Estimated by a model fitted to DFT

alpha-quartz GeO2 [P3121], Cl on O's site next to W on Ge's site by ML-HSE06 -> binding energy (positive if they attract) (Cl_O(0) + W_Ge(0) + e⁻ → Cl_O–W_Ge(-1)) 0.68 eV
rutile titanium dioxide, defect pair of Fe substituting for Ti and a Li interstitial by ML-HSE06 -> binding energy (positive if they attract) (Fe_Ti(-1) + Li_i(+1) → Fe_Ti–Li_i(0)) 0.12 eV
IGZO [P2/m, No. 10], defect pair of F substituting for O and Lu substituting for Ga, ordered mixed crystal by estimated HSE06 -> binding energy (positive if they attract) (between neutral defects) 0.21 eV
bixbyite indium oxide, defect pair of Be substituting for In and Zr substituting for In by ML-predicted HSE06 -> binding energy (positive if they attract) (between neutral defects) 1.99 eV